RbB5C7N4 (P3m1, #156) was studied in ML-r²SCAN, where its predicted band gap equals 0.35 eV.